Output of a DFT surrogate

[ML-r²SCAN] ScHf3C4 in P-421m: plasma frequency = 4.7 eV
[ML-r²SCAN] AgTaCoMn in F-43m: plasma frequency = 3.5 eV